Learned estimates of DFT results for real and hypothetical materials (not simulated directly):

[ML-r2SCAN+rVV10] melt-quenched amorphous Si0.63Nb0.31La0.06Ox (remark: a learned potential made the glass): average cation coordination number = 4.52
[ML-r2SCAN meta-GGA] CaAu2Sn [Pnma]: interband contribution to ε_2 at 5 eV = 5.23
[ML-r2SCAN meta-GGA] Sr2ScPd4Ge3 [P-4m2]: total solar absorptance of an opaque surface = 43.1 %
[ML-r2SCAN meta-GGA] MnRuBaZn [F-43m]: cohesive energy with SOC = 3.19 eV/atom